Machine-learning estimates, not calculations

{"compound": "theta-aluminium oxide", "system": "Fe_Al–C_i center", "method": "estimated HSE06", "remark": "shallow levels aren't counted", "trap level Et − Ev (0/1-) [eV]": 3.86}
{"compound": "ordered Hf0.5Zr0.5O2", "space_group": "Pc, #7", "system": "Mg_Zr–Te_O center, compositionally ordered alloy", "method": "ML-HSE06", "remark": "shallow levels aren't counted", "trap level Et − Ev (2+/0) [eV]": 1.91}
{"compound": "2H-tungsten(IV) selenide", "system": "O_Se–Be_i center", "method": "ML-HSE06", "remark": "shallow levels aren't counted", "trap level Et − Ev (2+/1+) [eV]": 0.89}
{"compound": "hafnium dioxide", "space_group": "Pca2_1, #29", "system": "Lu_Hf–O_i center", "method": "surrogate HSE06", "association energy for EF at midgap (isolated defects minus complex) [eV]": 0.07}
{"compound": "anatase titanium(IV) oxide", "system": "zinc diffusing interstitially, neutral", "method": "ML-HSE06", "migration barrier [eV]": 0.87}
{"compound": "boron nitride", "space_group": "F-43m, #216", "system": "Ga_N–S_N center", "method": "estimated HSE06", "association energy for EF at the VBM (isolated defects minus complex) [eV]": -1.29}
{"compound": "tetragonal rutile tin(IV) oxide", "system": "Ca_Sn–Ti_Sn center", "method": "ML-predicted HSE06", "remark": "shallow levels aren't counted", "trap level Et − Ev (1+/0) [eV]": 0.61}
{"compound": "antiferrodistortive strontium titanium oxide", "system": "Hf_Sr–Lu_Sr center", "method": "ML-predicted HSE06", "association energy for Hf_Sr²⁺ + Lu_Sr¹⁺ -> (Hf_Sr–Lu_Sr)³⁺ (isolated defects minus complex) [eV]": -0.05}